| crystal | symmetry | method | interband contribution to ε<sub>2</sub> at 1.5 eV |
|---|---|---|---|
| Sr<sub>2</sub>Ir<sub>2</sub>GeSi | P4mm, no. 99 | ML-r2SCAN meta-GGA | 18.1 |